# Approximate values from a learned model for materials that may not exist (not calculations)

ML-r2SCAN+rVV10 gives Pbam PbZrO3(001) on Pbcn Rh2S3(100) (remark: this method failed a lab check) an interfacial work of separation of 1.21 J m⁻². ML-r2SCAN+rVV10 gives I4/mmm In(001) on Pnma ZrPtGe(001) (remark: this method failed a lab check) an interfacial work of separation of 2.24 J m⁻².